compound	space group	functional	Debye temperature [K]
orthorhombic Fe₄Ba₅Se₁₁	Pmn2₁, #31	ML-r2SCAN+rVV10	189
CaAuAl3	Cmcm	ML-DFT-r2SCAN	325
rhombohedral Al₃PtTi₂	R-3m, #166	ML-DFT-r2SCAN	511
orthorhombic In₂Zn₅Sr	Immm, #71	ML-DFT-r2SCAN	232
ZnGeSbP	I212121	ML-DFT-r2SCAN	326
orthorhombic TiTa₃S₈	Imm2, #44	ML-r2SCAN+rVV10	268
monoclinic UMgCa₂O₆	Pm, #6	ML-DFT-r2SCAN	444
hexagonal Al₂RhLa₆	P-62m, #189	ML-DFT-r2SCAN	177
monoclinic Nb₃LuO₉	P2₁/m, #11	ML-DFT-r2SCAN	498
orthorhombic V₂InFeO₈	Pmma, #51	ML-r2SCAN+U	484
cubic Sc₂N₄Te	Fd-3m, #227	ML-DFT-r2SCAN	602
tetragonal BiInAs₂O₈	I-4m2, #119	ML-DFT-r2SCAN	381
tetragonal Pd₂LaF₁₁	I4/mcm, #140	ML-DFT-r2SCAN	354
rhombohedral GaAl₂Sc₃	R-3, #148	ML-DFT-r2SCAN	421
MgGaB6	Cmce	ML-DFT-r2SCAN	879
Hf4NiPd3	P4/mmm	ML-DFT-r2SCAN	218
La3Tl2	P4/mbm	ML-DFT-r2SCAN	159
monoclinic Nb₄V	C2/m, #12	ML-DFT-r2SCAN	252
Ru3GeC	C2/m	ML-DFT-r2SCAN	460
orthorhombic ZnBaSi₂O₆	Cmcm, #63	ML-DFT-r2SCAN	404
orthorhombic zirconium molybdate	-	ML-DFT-r2SCAN	342
Y2AgS3	Cm	ML-DFT-r2SCAN	298
cubic MgNiLa	P2₁3, #198	ML-DFT-r2SCAN	193
tetragonal Rh₂CaC₂	P4/mbm, #127	ML-DFT-r2SCAN	434